# Approximate values from a learned model for possibly hypothetical materials (not first-principles results)

* amorphous Si72Sc13Sr9Mn6 oxynitride with 23% N: ML-r²SCAN (remark: a learned potential made the glass) predicted band gap including tail states 3.28 eV
* monoclinic C12H14CdN4O7S (space group Cc): ML-r2SCAN+rVV10 formation energy -0.43 eV/atom
* CdTe/Cd0.3125Mg0.6875S0.125Te0.875 on CdTe(001): ML-HSE06 + SOC (remark: this method failed a lab check) Ec(Cd0.3125Mg0.6875S0.125Te0.875) - Ec(CdTe) 0.48 eV
* orthorhombic AlGaSr2Se5 (space group Cmc21), La at the Sr position (LaSr): ML-HSE (remark: further charges may be stable) charge-state transition level (+/0) referenced to the VBM 2.29 eV
* interface of In0.8125Ga0.1875As0.1875P0.6875Sb0.125 with InP, (001) orientation, at the in-plane lattice constant of InP: ML-HSE06 + SOC (remark: this method failed a lab check) Ec(InP) - Ec(In0.8125Ga0.1875As0.1875P0.6875Sb0.125) 0.11 eV
* (100)-oriented monoclinic Fe10Pa3LaB8 surface (space group P2/m): ML-r²SCAN work function 3.17 eV
* orthorhombic Mg2GeO4 (space group Pnma): ML-r²SCAN r2SCAN electronic dielectric constant 2.98
* orthorhombic TaYO4 (space group Pna21): ML-r²SCAN r2SCAN electronic dielectric constant 4.54
* Sr2Si(001) [Pnma] contacted by Au(111) [Fm-3m]: ML-r2SCAN+rVV10 with HSE06 band edges (remark: this method failed a lab check) electron Schottky barrier 0.53 eV
* monoclinic C4H3O2N2Br (space group P21): ML-r2SCAN+rVV10 me* 5.6 m0
* tetragonal MnLa2SrSe5 (space group I4/mcm): ML-r2SCAN+rVV10 and PBEsol+U static dielectric constant κ 24.1
* trigonal Pt2MgSe3 (space group P-3m1): ML-r²SCAN bulk modulus 73 GPa
* interface of Sr0.5Pb0.5SnO3 with YSc0.5In0.5O3, (001) orientation, at the in-plane lattice constant of BaSn0.25Ti0.75O3: an ML model of a dielectric-dependent hybrid + SOC (remark: this method failed a lab check) Ev(Sr0.5Pb0.5SnO3) - Ev(YSc0.5In0.5O3) 0.48 eV
* interface of In0.125Ga0.875As0.125Sb0.875 with In0.75Al0.25P, (001) orientation, at the in-plane lattice constant of In0.25Ga0.75As: ML-HSE06 + SOC (remark: this method failed a lab check) Ev(In0.125Ga0.875As0.125Sb0.875) - Ev(In0.75Al0.25P) 1.52 eV
* cubic ordered Al0.875Ga0.125As (space group F-43m), native Al interstitial (Al_i), in the growth that favours it most: ML-r2SCAN+rVV10 with HSE06 band edges (remark: further charges may be stable) ΔHf (EF = E_VBM + Eg/2) 3.10 eV
* orthorhombic UPd3Rb2S6 (space group Fmmm): ML-PBEsol+U (remark: without LO-TO splitting) highest phonon wavenumber at q = 0 (without LO–TO splitting) 353 cm-1
* amorphous Cu46Ge20N34 (at.%): ML-r²SCAN (remark: a learned potential made the glass; the modulus is about 15% above a fully relaxed glass's) modulus of elasticity 69 GPa
* interface of Y0.5Bi0.5Sc0.75Lu0.25O3 with K0.5Na0.5TaO3, (001) orientation, at the in-plane lattice constant of AgNbO3: an ML model of a dielectric-dependent hybrid + SOC (remark: this method failed a lab check) Ec(K0.5Na0.5TaO3) - Ec(Y0.5Bi0.5Sc0.75Lu0.25O3) -1.38 eV
* (111)-oriented tetragonal ZrBaAsS surface (space group P4/nmm): ML-r²SCAN work function 2.87 eV
* monolayer GaSe on Ag(111): ML-r2SCAN+rVV10 with HSE06 band edges (remark: this method failed a lab check) electron Schottky barrier 0.59 eV
* Tl2Ca(TeO4)2 (space group R-3m), (11-20) surface, from the bulk band edges: ML-r2SCAN+rVV10 E_vac − E_VBM 6.87 eV
* Ca7Ge6 (space group Pnma): ML-r²SCAN plasma frequency ωp 1.47 eV
* orthorhombic Zn3CuS4 (space group Pmn21): ML-r²SCAN formation energy -0.74 eV/atom
* orthorhombic Bi2O5Se (space group Aem2), In at the Bi position (InBi), in the growth that favours it most: ML-r2SCAN+rVV10 with HSE06 band edges (remark: further charges may be stable) ΔHf (EF = E_VBM + Eg/2) 0.87 eV
* β-Y1.25Sc0.25Ga0.5O3/β-Al1.5Ga0.5O3 on β-Al0.25Ga1.75O3(010): an ML model of a dielectric-dependent hybrid + SOC (remark: this method failed a lab check) Ev(β-Y1.25Sc0.25Ga0.5O3) - Ev(β-Al1.5Ga0.5O3) 0.21 eV
* monoclinic C5H9Br2Ge3 (space group P21/c): ML-r2SCAN+rVV10 me* 1.18 m0
* amorphous Ge14As17Se21S48 (at.%): ML-r2SCAN+D3 (remark: a learned potential made the glass) predicted electronic gap not counting tail states 2.14 eV
* (001)-oriented orthorhombic Pt3Ti3Zr2 surface (space group Pmmm): ML-r²SCAN surface energy γ 1.95 J/m²
* trigonal HfGa7In9Cu18GdO36 (space group P3m1): ML-r²SCAN predicted electronic band gap 0.00 eV
* orthorhombic Fr2GeSF4 (space group Cmcm): ML-r²SCAN hole eff. mass 5.1 m0
* β-Ga2O3(001) contacted by ScPt: ML-r2SCAN with HSE06 band edges (remark: this method failed a lab check) electron Schottky barrier -0.08 eV
* ZrO2 with a Tc3Lu overlayer: ML-r²SCAN (remark: a learned potential made the glass) unrelaxed work of adhesion 3.69 J/m²